Estimated by a model fitted to DFT

With ML-predicted r2SCAN+rVV10, we obtain for the Ta₂B(001) [I4/mcm]/VN(100) [Fm-3m] interface an ideal work of separation of 4.1 J/m^2.